Surrogate-model predictions

compound & functional & remark & ideal work of separation [J/m^2] \\
\hline
Re(0001) on YAlO3(010) (orthorhombic perovskite structure) & ML-predicted r²SCAN+rVV10 & this method failed a lab check: a work of adhesion's change between two substrates & 2.03 \\